Approximate values from a learned model for real and hypothetical materials (not calculations)

* Ga3AsSe3 (R3m, no. 160): ML-r2SCAN+rVV10 average phonon frequency ⟨ω⟩ 166 cm-1
* Ti2Ni9Ge (P4/mmm, no. 123): ML-r2SCAN meta-GGA absorptive part ε2 of the complex permittivity for 633 nm light 37.6
* K2MgMnF6 (P4/mmm, no. 123): ML-r2SCAN+U energy separation to the next valence band of the same spin 0.092 eV
* Cs4Au3 (I-43d, no. 220): ML-r2SCAN meta-GGA Young's modulus 11.2 GPa
* VNb2B6 (P6/mmm, no. 191): ML-r2SCAN meta-GGA rms Fermi velocity ⟨v_F²⟩^(1/2) 6.72 ×10⁵ m/s
* RbCu3O2 (P-3m1): ML-r2SCAN shifted to the HSE06 gap refractive index perpendicular to the c axis at 589 nm 2.38
* MgCo2Sn (Fm-3m, no. 225): ML-r2SCAN meta-GGA C12 65 GPa
* CaGdMgAl2Si3O12(OH) (P21/m, no. 11), for T = 300 K: ML-r2SCAN meta-GGA median lifetime of heat-carrying phonons 7.7 ps
* Sr2NiSiO5 (C2/m, no. 12): ML-r2SCAN+U equivalent Debye temperature for the first phonon frequency moment 701 K
* Ba2GeSb2 (Pca21, no. 29): ML-r2SCAN+rVV10 and r2SCAN maximum effective transverse piezoelectric coefficient e31,f 0.222 C m⁻²
* Mn4In4Te5O5 (Cm, no. 8): ML-r2SCAN+rVV10 hole effective mass along [001] 3.3 m₀
* BaCoCl4 (Cc): ML-r2SCAN+U shifted to the HSE06 gap estimated absorption onset relative to the band gap 0.065 eV
* MgZr2Ti3Sn10 (P-31m): ML-r2SCAN meta-GGA Im ε_inter at ħω = 0.75 eV 45.0
* Nb3TiN (Cmcm): ML-r2SCAN meta-GGA ρ 7.57 g/cc
* La5Si2LuO13 (Pm, no. 6): ML-r2SCAN meta-GGA energy separation to the next conduction band 0.07 eV
* Sr2ZnSnSi (P21/m, no. 11): ML-r2SCAN+rVV10 reflectivity (450 nm) 44.5 %
* TaV2Al4 (P-4m2, no. 115): ML-r2SCAN meta-GGA Im ε_inter at ħω = 0.5 eV 50
* Ti6PdAs2 (P-62m, no. 189): ML-r2SCAN meta-GGA product of resistivity and electron mean free path along the least favourable axis 40.3 ×10⁻¹⁶ Ω m²
* Cr10In12Si3Ge3Se6 (P-1): ML-r2SCAN meta-GGA DOS at the Fermi level 0.257 per eV per atom
* Ba2Y9Mg3Ni6Mo5P (R3m, no. 160): ML-r2SCAN meta-GGA avg. Im ε_inter for λ from 800 to 2500 nm 37.9
* La3Zn4Si6 (P-3m1, no. 164): ML-r2SCAN meta-GGA lowest plasma frequency ωp 1.52 eV
* CsRbF2 (Ima2, no. 46): ML-r2SCAN shifted to the HSE06 gap α at 589 nm (direct transitions only) 0.0 per μm
* ScVO4 (I41/a), interstitial Sc, in the growth that favours it most: ML-r2SCAN with HSE06 band edges (remark: further charges may be stable) ΔEf(q = 0) with the Fermi energy at the VBM 4.54 eV
* Ba2PtVO6 (I4/mmm): ML-GW (G₀W₀@HSE06) estimated SOC-corrected band gap 1.66 eV